Machine-learning estimates, not calculations

ML-estimated r²SCAN+rVV10 predicts that the pyrochlore La2Zr2O7(110)/cubic AlSb(110) interface has a work of separation (WoS) of 0.71 J/m2.